Estimated by a model fitted to DFT

The (Fe_i–Li_i) defect complex in germanium was studied in ML-HSE06, where its binding energy Eb (positive if bound) for Fermi energy at mid-gap equals 0.09 eV.